compound; method; remark; valence offset (film less substrate) [eV]
perovskite CaSnO3(010)/β-NaN3(01-12) stack; ML-r²SCAN+rVV10 with HSE06 band edges; -; -0.4
tetragonal CaHCl(001)/cubic BaSnO3(100) stack; ML-r²SCAN+rVV10 with HSE06 band edges; -; -1.0
cubic BaF2(110)/cubic CdTe(110) stack; ML-r²SCAN+rVV10 with HSE06 band edges; -; -4.3
tetragonal ZnP2(001)/monoclinic ScTaO4(010) stack; ML-r²SCAN+rVV10 with HSE06 band edges; -; 3.2
cubic BaS(100)/orthorhombic Na2PtO2(001) stack; ML-r²SCAN+rVV10 with HSE06 band edges; -; -0.7
tetragonal LaOBr(001)/tetragonal TeO2(100) stack; ML-r²SCAN+rVV10 with HSE06 band edges; -; -1.2
cubic GaAs(110)/tetragonal La2O2S(101) stack; ML-r²SCAN+rVV10 with HSE06 band edges; -; 0.3
Pnma LaInO3(001) on P63/mmc MoTe2(0001); ML-r²SCAN+rVV10 with HSE06 band edges; -; -1.3
I4mm Pb2ZrTiO6(100) [perovskite (110)] on F-43m ZrCoBi(100); ML-r²SCAN+rVV10 with HSE06 band edges; -; -2.1
cubic CdTe(111)B/rhombohedral AlF3(01-12) stack; ML-r²SCAN+rVV10 with HSE06 band edges; -; 7.0
I-42m Cu2CdSnS4(001) on Imma Ca3GeO(110); ML-r²SCAN+rVV10 with HSE06 band edges; -; -1.1
I4/m XeIF7(001) on C2/c BiVO4(010); ML-r²SCAN+rVV10 with HSE06 band edges; -; -2.6
Pnma GdAlO3(110) on P63/mmc MoSe2(0001); ML-r²SCAN+rVV10 with HSE06 band edges; 4f levels left out; -2.1
rhombohedral NaHoS2(10-14)/orthorhombic PdF4(100) stack; ML-r²SCAN+rVV10 with HSE06 band edges; 4f levels left out; 1.5
cubic CdF2(111)/tetragonal Ba4Sb2O(101) stack; ML-r²SCAN+rVV10 with HSE06 band edges; -; -5.1
hexagonal BaAgSb(11-20)/triclinic Sr2Ta2O7(101) stack, fit 3; ML-r²SCAN+rVV10 with HSE06 band edges; -; 4.5
trigonal HfSe2(0001)/rhombohedral Ba3W2O9(01-12) stack; ML-r²SCAN+rVV10 with HSE06 band edges; -; 1.5
zircon-type TaBO4(110)/cubic LaN(100) stack; ML-r²SCAN+rVV10 with HSE06 band edges; -; -4.4
orthorhombic antiperovskite Sr3SiO(010)/cubic Ge(110) stack, fit 3; ML-r²SCAN+rVV10 with HSE06 band edges; -; -0.1
orthorhombic SiS2(010)/monoclinic BaBiO3(010) stack; ML-r²SCAN+rVV10 with HSE06 band edges; -; -2.1
trigonal Se(10-10)/cubic CdTe(100) stack, fit 2; ML-r²SCAN+rVV10 with HSE06 band edges; -; -0.4
PbFCl-type LaSF(001)/rhombohedral RbNdS2(10-14) stack; ML-r²SCAN+rVV10 with HSE06 band edges; 4f levels left out; -0.6
monoclinic TaON(111)/rhombohedral CdCl2(0001) stack; ML-r²SCAN+rVV10 with HSE06 band edges; -; 1.7
P6/mmm Li3N(10-10) on P2/c YTaO4(001); ML-r²SCAN+rVV10 with HSE06 band edges; -; 3.9
orthorhombic RuAs2(101)/rock-salt NaH(100) stack; ML-r²SCAN+rVV10 with HSE06 band edges; -; 2.3
cubic CsPbCl3(100)/orthorhombic GeSe(100) stack; ML-r²SCAN+rVV10 with HSE06 band edges; -; 0.0
half-Heusler HoAuSn(110)/cubic CsF(110) stack, fit 2; ML-r²SCAN+rVV10 with HSE06 band edges; 4f levels left out; 6.1
cubic PrN(100)/rhombohedral Al2O3(01-12) stack; ML-r²SCAN+rVV10 with HSE06 band edges; 4f levels left out; 2.9
I-42d CuAlTe2(001) on P3221 SiO2(01-11); ML-r²SCAN+rVV10 with HSE06 band edges; -; 4.0
P63/mmc InSe(0001) on P41212 TeO2(101); ML-r²SCAN+rVV10 with HSE06 band edges; -; 1.3
R-3m KPrS2(10-14) on Fd-3m Si(110), fit 2; ML-r²SCAN+rVV10 with HSE06 band edges; 4f levels left out; -1.8
I-4 InPS4(100) on Fm-3m CsH(111); ML-r²SCAN+rVV10 with HSE06 band edges; -; -2.4